Surrogate-model predictions for possibly hypothetical materials

Task: estimate the ML-r²SCAN result for ordered Na0.5Li0.5F (F-43m, cubic).
Answer: cohesive energy 4.08 eV/atom